crystal, space group, system, functional, result
Cs3Rb3ZnSi2SnPb2, No. 8, -, ML-r2SCAN meta-GGA, mean lattice thermal conductivity with one isotope of each element at 300 K by the Boltzmann equation in r2SCAN 0.268 W/(m K)
ZnCu2SiSeS3, No. 8, temperature: 300, ML-r2SCAN meta-GGA, mean lattice thermal conductivity with one isotope of each element at 300 K by the Boltzmann equation in r2SCAN 6.8 W/(m K)
DySi3O, No. 164, -, ML-r²SCAN+rVV10, mean lattice thermal conductivity with one isotope of each element at 300 K by the Boltzmann equation in r2SCAN 18.6 W/(m K)
Au3KGeS4, No. 61, absolute temperature 300 K, ML-r2SCAN meta-GGA, isotopically pure lattice thermal conductivity 0.56 W/(m K)
AlOCl, No. 59, absolute temperature 300 K, ML-r²SCAN+rVV10, isotopically pure lattice thermal conductivity 21.5 W/(m K)
CaB2C2, No. 140, absolute temperature 300 K, ML-r2SCAN meta-GGA, isotopically pure lattice thermal conductivity 40 W/(m K)
Li4Sb4Te3S, No. 198, absolute temperature 300 K, ML-r2SCAN meta-GGA, isotopically pure lattice thermal conductivity 0.68 W/(m K)
BiSbS3, R3m, at 300 K, ML-r²SCAN+rVV10, isotopically pure lattice thermal conductivity 1.63 W/(m K)